Rough figures, taken from calculations and perturbed at random

| crystal | case | method | remark | binding energy at E_F = the conduction band's bottom [eV] |
|---|---|---|---|---|
| ferroelectric orthorhombic HfO2 | nearest-neighbour configuration of a single Ta atom replacing Hf and the Sr-on-Hf substitution | approximate HSE06 | Sr_Hf–Ta_Hf(-7) may not be converged; some electrons of Sr_Hf–Ta_Hf(-7) may be the host's own; some electrons of Ta_Hf(-5) may be the host's own; Ta_Hf(-5) may not be converged | -0.91 |